Properties predicted by machine learning for materials that may not exist (not calculations)

## IrO2 on Ge(111)
ML-r2SCAN with HSE06 band edges results
remark: this method failed a lab check
Φ_Bn: 0.47 eV

## film of ScPt₃ on AlGaAs₂ (001)
ML-r2SCAN with HSE06 band edges results
remark: this method failed a lab check
Φ_Bn: 0.83 eV

## film of YCu₅ on AlN (0001̄)
ML-r2SCAN with HSE06 band edges results
remark: this method failed a lab check
Φ_Bn: 2.39 eV

## Hf5Si3 on 3C-SiC(001)
ML-r2SCAN with HSE06 band edges results
remark: this method failed a lab check
Φ_Bn: 0.42 eV

## film of W₅Si₃ on Si (110), with interfacial Ag
ML-r2SCAN with HSE06 band edges results
remark: this method failed a lab check
Φ_Bn: 0.56 eV

## film of GdB₂ on In₂AsP (110)
ML-r2SCAN with HSE06 band edges results
remark: this method failed a lab check; 4f levels left out
Φ_Bn: -0.15 eV

## film of CaAu₅ on AlN (0001̄)
ML-r2SCAN with HSE06 band edges results
remark: this method failed a lab check
Φ_Bn: 2.54 eV

## film of ZrNi₂Ga on Si (110)
ML-r2SCAN with HSE06 band edges results
remark: this method failed a lab check
Φ_Bn: 0.39 eV

## film of Hf₂Cu on H-terminated diamond (001)
ML-r2SCAN with HSE06 band edges results
remark: this method failed a lab check
Φ_Bn: 4.67 eV

## film of Ti₂N on GaN (101̄0)
ML-r2SCAN with HSE06 band edges results
remark: this method failed a lab check
Φ_Bn: 0.77 eV

## film of Nb₃In on β-Ga₂O₃ (001)
ML-r2SCAN with HSE06 band edges results
remark: this method failed a lab check
Φ_Bn: 0.23 eV

## film of NbIr₃ on AlGaN₂ (0001)
ML-r2SCAN with HSE06 band edges results
remark: this method failed a lab check
Φ_Bn: 2.42 eV

## film of Ca₃Au on GaN (101̄0)
ML-r2SCAN with HSE06 band edges results
remark: this method failed a lab check
Φ_Bn: 1.15 eV

## film of LaCu₂ on ZnTe (001)
ML-r2SCAN with HSE06 band edges results
remark: this method failed a lab check
Φ_Bn: 0.63 eV

## film of Nb₄N₅ on AlSb (001)
ML-r2SCAN with HSE06 band edges results
remark: this method failed a lab check
Φ_Bn: 1.12 eV

## film of ScP on c-BN (001)
ML-r2SCAN with HSE06 band edges results
remark: this method failed a lab check
Φ_Bn: 3.47 eV

## TiB on AlGaSb2(001)
ML-r2SCAN with HSE06 band edges results
remark: this method failed a lab check
Φ_Bn: 0.51 eV

## film of Ni₅Ga₃ on Ge (110)
ML-r2SCAN with HSE06 band edges results
remark: this method failed a lab check
Φ_Bn: 0.52 eV

## film of La₂Ni₃ on O-terminated diamond (001)
ML-r2SCAN with HSE06 band edges results
remark: this method failed a lab check
Φ_Bn: 3.86 eV

## film of Hf₂Cu on SiGe (110)
ML-r2SCAN with HSE06 band edges results
remark: this method failed a lab check
Φ_Bn: 0.54 eV

## film of TaPt₂ on F-terminated diamond (111)
ML-r2SCAN with HSE06 band edges results
remark: this method failed a lab check
Φ_Bn: 0.68 eV

## film of VNi₂Ga on 3C-SiC (110)
ML-r2SCAN with HSE06 band edges results
remark: this method failed a lab check
Φ_Bn: 0.55 eV

## film of Nb₃Ga on GaN (0001)
ML-r2SCAN with HSE06 band edges results
remark: this method failed a lab check
Φ_Bn: 0.68 eV

## film of PdGa₅ on CdS (0001̄)
ML-r2SCAN with HSE06 band edges results
remark: this method failed a lab check
Φ_Bn: 0.14 eV